Surrogate-model predictions

| Compound | System | Theory | Remark | E_C − ε(0/-1) [eV] |
|---|---|---|---|---|
| c-In2O3 | nearest-neighbour pair of the Cr interstitial and an empty In lattice site | estimated HSE06 | shallow levels aren't counted | 0.53 |